Neural-network predictions for known or invented materials (not simulated directly):

Task: estimate the ML-DFT (r2SCAN) result for Zn3Ga2(SeO3)6 in #14.
Answer: static relative permittivity 9.0

Task: estimate the ML-DFT (r2SCAN) result for the Ba–As exchange defect in BaAs2 in #7 (charge: 0).
Answer: energy cost of swapping two nearby atoms 3.18 eV

Task: estimate the ML-r2SCAN+rVV10 result for amorphous As42Se31Te27 (remark: a learned potential made the glass).
Answer: Young's modulus 17.0 GPa

Q: What does ML-hybrid DFT (HSE06) give for C8H8Cl2N2O3 in #123?
A: The estimated band gap is 3.62 eV.

Q: What does ML-DFT (r2SCAN) give for a (101)-oriented surface of Cu2MgGeSe2S2 in #5 (from the bulk band edges)?
A: The VBM depth below vacuum is 5.41 eV.

Q: What does ML-DFT (r2SCAN) give for Sc4BiPN in Cmcm?
A: The estimated band gap is 0.00 eV.

Task: estimate the ML-r2SCAN+rVV10 result for a film of tantalum(110) on WC-ended ditungsten carbide (110) (remark: this method failed a lab check).
Answer: work of interfacial separation per unit area 5.22 J/m²

Task: estimate the ML-r2SCAN+rVV10 result for nickel disilicide (111)/1L zirconium disulfide.
Answer: work per unit area to rigidly separate the interface 0.72 J/m²

Q: What does ML-r2SCAN+rVV10 give for monolayer phosphorene on Ti3C2Cl2?
A: The work per unit area to rigidly separate the interface is 0.26 J/m².

Task: estimate the ML-r2SCAN+rVV10 with HSE06 band edges result for monolayer HfS2 on Ru(11-20) (remark: this method failed a lab check).
Answer: Schottky barrier height for electrons 0.63 eV

Task: estimate the ML-DFT (r2SCAN) result for Mn2RhFe5 in Pbam.
Answer: estimated band gap 0.00 eV

Task: estimate the ML-r2SCAN+rVV10 result for a film of sodium(110) on strontium molybdate (112) (remark: this method failed a lab check).
Answer: work of interfacial separation per unit area 0.62 J/m²

Task: estimate the ML-r2SCAN+rVV10 result for cubic vanadium(110) with a hexagonal molybdenum disulfide (0001) overlayer (remark: this method failed a lab check).
Answer: interface separation energy 2.07 J/m²

Task: estimate the ML-r2SCAN+rVV10 result for a (113)-oriented surface of W5N in #65.
Answer: WF 4.77 eV

Q: What does ML-DFT (r2SCAN) give for a (01-1)-oriented surface of Na2TaTe2AsO10 in #2?
A: The NH3 adsorption energy (r2SCAN) is -1.02 eV.

Q: What does ML-r2SCAN+rVV10 give for Ho3Ti9Ru2Pt3Pb in #123?
A: The bulk modulus is 122 GPa.

Task: estimate the ML-r2SCAN, quasi-harmonic to first order result for Th2GePdO8 in P1.
Answer: average linear CTE at 300 K (r2SCAN) 6.0 ppm/K

Q: What does ML-r2SCAN+rVV10 with HSE06 band edges give for a film of CuZn(110) on lithium fluoride (001)?
A: The Schottky barrier height for electrons is 6.29 eV.

Task: estimate the ML-DFT (r2SCAN) result for yttrium molybdate in #15.
Answer: high-frequency dielectric constant ε_∞ (r2SCAN) 4.01

Q: What does ML-DFT (r2SCAN) give for Mg3Ta on amorphous SiO2 (remark: a learned potential made the glass)?
A: The unrelaxed W_ad is 1.18 J/m².

Task: estimate the ML-r2SCAN with HSE06's shift result for amorphous 71.4SnO2–9.9In2O3–14.3MgO–4.4WO3 (mol%) (remark: a learned potential made the glass; this method failed a lab check).
Answer: estimated band gap energy by the Tauc method 2.65 eV

Q: What does ML-DFT-PBEsol give for a (112)-oriented surface of Nb3Al6Ga5Fe3Ir in #66?
A: The surface energy γ is 1.96 J/m².

Task: estimate the ML-hybrid DFT (HSE06) result for the (211) surface of Ba2UO2N2 in I4/mmm (from the bulk band edges).
Answer: VBM depth below vacuum 3.08 eV

Task: estimate the ML-hybrid DFT (HSE06) result for the point defect F(Se) in Fe2Se3S in #4 (remark: further charges may be stable).
Answer: (0/−) charge transition level above the VBM 1.15 eV